Estimated by a model fitted to DFT

When P6/mmm YGa2(10-11) on Pm-3m ZrRh3(100) is calculated with ML-r2SCAN+rVV10, the work of separation is 3.98 J/m2. When ScSi (001) (Cmcm) on top of HoTl (110) (Pm-3m) is calculated with ML-r2SCAN+rVV10, the work of separation is 1.97 J/m2. When TaS3 (10-1) (P21/m) on top of Ho2O2Se (0001) (P-3m1) is calculated with ML-r2SCAN+rVV10 (remark: this method failed a lab check: work of separation), the work of separation is 0.36 J/m2. When Al (111) (Fm-3m) on top of Nb3Pt (100) (Pm-3n) is calculated with ML-r2SCAN+rVV10, the work of separation is 3.78 J/m2. We ran ML-r2SCAN+rVV10 on CaSnO3 (0001) (R-3) on top of CdTe (111)B (F-43m) and found that its work of separation is 0.75 J/m2. When Co (100) (Fm-3m) on top of Sr3Sn2O7 (100) (Cmcm) is calculated with ML-r2SCAN+rVV10 (remark: this method failed a lab check: work of separation), the work of separation is 0.76 J/m2. When Pm-3m PaIr3(110) on Fm-3m PbS(100) is calculated with ML-r2SCAN+rVV10 (remark: this method failed a lab check: work of separation), the work of separation is 2.29 J/m2. When MnIr (112) (P4/mmm) on top of CdBr2 (0001) (P63mc) [4H polytype] is calculated with ML-r2SCAN+rVV10 (remark: this method failed a lab check: work of separation), the work of separation is 0.53 J/m2. When I41/a HfGeO4(001) on Fd-3m C(111) is calculated with ML-r2SCAN+rVV10, the work of separation is 3.13 J/m2. We ran ML-r2SCAN+rVV10 on C2/m Ni3Sn4(001) on Pm-3m MgAg(111) and found that its work of separation is 1.79 J/m2. When NiAl (111) (Pm-3m) on top of SrMg (111) (Pm-3m) is calculated with ML-r2SCAN+rVV10, the work of separation is 2.48 J/m2. We ran ML-r2SCAN+rVV10 on PtIn2 (111) (Fm-3m) on top of Pd2B (010) (Pnnm) and found that its work of separation is 2.07 J/m2. We ran ML-r2SCAN+rVV10 on VNi3 (101) (I4/mmm) on top of Ag (110) (Fm-3m) and found that its work of separation is 3.47 J/m2. When Ni3P (100) (I-4) on top of NaCl (100) (Fm-3m) is calculated with ML-r2SCAN+rVV10 (remark: this method failed a lab check: work of separation), the work of separation is 0.61 J/m2. When LuMg (110) (Pm-3m) on top of Nb (110) (Im-3m) is calculated with ML-r2SCAN+rVV10, the work of separation is 3 J/m2. We ran ML-r2SCAN+rVV10 on GdNbO4 (010) (C2/c) on top of GdTaO4 (010) (P2/c) and found that its work of separation is 1.93 J/m2. When P63/mmc Ru(0001) on P63mc CdS(10-10) is calculated with ML-r2SCAN+rVV10 (remark: this method failed a lab check: work of separation), the work of separation is 1.77 J/m2. When Co2FeAl (110) (Fm-3m) on top of SrTiN2 (001) (P4/nmm) is calculated with ML-r2SCAN+rVV10 (remark: this method failed a lab check: work of separation), the work of separation is 1.06 J/m2. When Pm-3m YbHg(110) on Im-3m Fe(110) is calculated with ML-r2SCAN+rVV10, the work of separation is 2.6 J/m2. We ran ML-r2SCAN+rVV10 on MnIr (101) (P4/mmm) on top of SnO (001) (P4/nmm) (remark: this method failed a lab check: work of separation) and found that its work of separation is 1.33 J/m2. We ran ML-r2SCAN+rVV10 on CaIn2P2 (0001) (P63/mmc) on top of Bi2Te3 (0001) (R-3m) and found that its work of separation is 0.86 J/m2. When TmMg (110) (Pm-3m) on top of GdAlO3 (100) (Pnma) is calculated with ML-r2SCAN+rVV10 (remark: this method failed a lab check: work of separation), the work of separation is 2.08 J/m2. When Zr (0001) (P63/mmc) on top of PtP2 (110) (Pa-3) is calculated with ML-r2SCAN+rVV10 (remark: this method failed a lab check: work of separation), the work of separation is 4.14 J/m2. We ran ML-r2SCAN+rVV10 on NbC (100) (Fm-3m) on top of Pb (100) (Fm-3m) and found that its work of separation is 0.94 J/m2. We ran ML-r2SCAN+rVV10 on TiCoSb (110) (F-43m) on top of Gd3BiO3 (100) (C2/m) and found that its work of separation is 2.19 J/m2. We ran ML-r2SCAN+rVV10 on SrSn2As2 (0001) (R-3m) on top of Ir (111) (Fm-3m) and found that its work of separation is 2.16 J/m2. When Sb (0001)/YAlO3 (001) (orthorhombic perovskite structure) is calculated with ML-r2SCAN+rVV10 (remark: this method failed a lab check: a work of adhesion's change between two substrates), the work of separation is 0.43 J/m2. When Cmcm ScSi(001) on I-42d CaGeN2(001) is calculated with ML-r2SCAN+rVV10 (remark: this method failed a lab check: work of separation), the work of separation is 2.28 J/m2. When Pa-3 PtP2(110) on Pm-3m CsPbF3(110) is calculated with ML-r2SCAN+rVV10, the work of separation is 0.67 J/m2. We ran ML-r2SCAN+rVV10 on Sc4C3 (110) (I-43d) on top of Ag3PO4 (110) (P-43n) and found that its work of separation is 3.21 J/m2. We ran ML-r2SCAN+rVV10 on Cu2HgSiS4 (010) (Pmn21) on top of ZnSiN2 (100) (Pna21) and found that its work of separation is 0.96 J/m2. We ran ML-r2SCAN+rVV10 on HfRu (110) (Pm-3m) on top of MoP (0001) (P-6m2) and found that its work of separation is 4.86 J/m2.